Estimated by a model fitted to DFT

Crystal & Space group & Case & Functional & Remark & Result \\
\hline
4H-SiC & - & nearest-neighbor pair of substitutional oxygen on the silicon sublattice and manganese on the carbon site & estimated HSE06 & shallow levels aren't counted & energy of the +2/+1 transition above the valence band top 0.56 eV \\
monoclinic HfO2 & - & As_O-Ni_Hf pair & ML-HSE06 & shallow levels aren't counted & transition level above valence band (+5/+3) 1.1 eV \\
HfZrO4 & Pc & Ga occupying one Zr site immediately neighbouring one O atom in an interstitial position, an ordered alloy & ML-estimated HSE06 & shallow levels aren't counted & thermodynamic charge transition level (+2/+1) from the valence band 0.68 eV \\
monoclinic Ga2O3 & - & single Mo atom replacing Ga adjacent to P substituting for O & ML-predicted HSE06 & shallow levels aren't counted & +5/+3 charge-state transition energy above the VBM 1.28 eV \\
wurtzite AlN & - & complex of As at a N site and substitutional Zn on the Al sublattice & surrogate HSE06 & shallow levels aren't counted & +1/0 ionization level above the VBM 1.41 eV \\
bixbyite Sc2O3 & - & nearest-neighbor pair of a V_Sc vacancy and substitutional Ni on the Sc sublattice & estimated HSE06 & shallow levels aren't counted & transition level above valence band (+1/0) 1.09 eV \\
monoclinic ZrO2 & - & F_i-Mn_i complex & surrogate HSE06 & shallow levels aren't counted & (+1/0) level measured from the valence band maximum 2.93 eV \\
bulk 2H-MoS2 & - & chlorine substituting for sulfur next to an oxygen atom occupying a sulfur site & estimated HSE06 & shallow levels aren't counted & position of the +1/0 level above the VBM 0.88 eV \\
α-quartz SiO2 & - & Ag_Si-Al_Si pair & ML-HSE06 & shallow levels aren't counted & energy of the -2/-3 transition above the valence band top 4.31 eV \\
Si2N2O & Cmc21 & Sr_Si-Zn_Si pair & ML-HSE06 & shallow levels aren't counted & E(-2/-3) − E_VBM 3.24 eV \\
fluorite CaF2 & - & nearest-neighbour configuration of Cd substituting for Ca and a single N interstitial & ML-predicted HSE06 & shallow levels aren't counted & transition level above valence band (+1/0) 3.7 eV \\
zinc-blende ZnTe & - & Cl_Te-Y_Zn complex & ML-HSE06 & shallow levels aren't counted & energy of the +2/0 transition above the valence band top 1.34 eV \\
zinc-blende GaP & F-43m & O on P's site next to interstitial Cr & estimated HSE06 & shallow levels aren't counted & 0/-1 level, VBM-referenced 1.67 eV \\
rutile SnO2 & P42/mnm & nearest-neighbour configuration of P on the O sublattice and Al on the Sn sublattice & ML-HSE06 & shallow levels aren't counted & transition level for 0/-1 relative to the VBM 2.54 eV \\
alpha-Al2O3 & - & complex of a Cu atom at an interstitial site and a Cu_i interstitial & ML-HSE06 & shallow levels aren't counted & ε(+2/0) referenced to the valence band edge 6.38 eV \\